Estimates, from a fitted model

The ML-estimated maximum zone-centre phonon frequency of Ba2CaRuO6 is of order 23 THz.